These calculated values have been blurred a little, so none is exact

* corundum (Al2O3), missing Al atom: approximate HSE06 (remark: v_Al(+3) can rearrange into a lower defect; the host may rearrange around v_Al(+3); v_Al(+2) can rearrange into a lower defect; the host may rearrange around v_Al(+2); v_Al can rearrange into a lower defect) transition level above valence band (+3/+2) 0.11 eV
* wurtzite AlN (P63mc), B on the Al site paired with a N_i interstitial: approximate HSE06 (remark: the host may rearrange around B_Al–N_i(-3); B_Al–N_i(-3) may not be converged) transition level for -1/-3 relative to the VBM 5.81 eV